## Mg2AsCl (space group I-42d)
ML-r2SCAN meta-GGA results
effective mass (holes): 2.04 mₑ

## sulfuric acid monohydrate (space group P21/c)
ML-r2SCAN+rVV10 results
effective mass (holes): 15.2 mₑ

## ScAuCaS3 (space group P21/m)
ML-r2SCAN+rVV10 results
effective mass (holes): 0.58 mₑ

## LuSc15In32O72 (space group P3)
ML-r2SCAN meta-GGA results
effective mass (holes): 8.4 mₑ

## CrCeF6 (space group Fm-3m)
ML-r2SCAN meta-GGA results
effective mass (holes): 23.9 mₑ

## SnMgNP (space group I212121)
ML-r2SCAN+rVV10 results
effective mass (holes): 0.71 mₑ

## Sb2IS5 (space group P-4)
ML-r2SCAN+rVV10 results
effective mass (holes): 1.87 mₑ

## Y3In2N5 (space group P21/c)
ML-r2SCAN meta-GGA results
effective mass (holes): 0.94 mₑ

## TaPbSr4N3 (space group P21)
ML-r2SCAN meta-GGA results
effective mass (holes): 1.04 mₑ

## Ni2MgS3 (space group P41212)
ML-r2SCAN meta-GGA results
effective mass (holes): 1.97 mₑ

## Ca4(CN2)N2 (space group Pnma)
ML-r2SCAN meta-GGA results
effective mass (holes): 4.1 mₑ

## magnesium indium oxide (space group Fd-3m)
ML-r2SCAN+U results
effective mass (holes): 3.3 mₑ